# Machine-learning estimates (not calculations)

- W3SeO12 (P1), neutral Se monovacancy, at the Se-rich extreme: ML-r2SCAN+rVV10 formation enthalpy 6.67 eV
- Zr5H4O2Mg3 (P2_1/c): ML-r2SCAN+rVV10 formation energy -1.12 eV per atom
- non-crystalline SbTeSe (atomic ratio Sb:Te:Se = 7:34:59): ML-r2SCAN+rVV10 (remark: a learned potential made the glass) mass density (ρ) 5.05 g cm⁻³
- Zn3Ir2Ca (P6/mmm), (20-21)-oriented surface: ML-PBEsol E_vac − EF 3.94 eV
- ordered Hg0.25Cd0.75Te (C2): ML-r2SCAN r2SCAN high-frequency relative permittivity 8.8
- La2ZnGe (P21/m), (001) surface: ML-r2SCAN E_vac − EF 2.29 eV
- Ca2CuO3 (Immm): ML-r2SCAN+U and HSE06 low-frequency dielectric constant 12.8
- zinc selenide (P6_3mc), Li at the Zn position: ML-HSE06 (remark: further charges may be stable) acceptor ionization energy (0/1-) 0.09 eV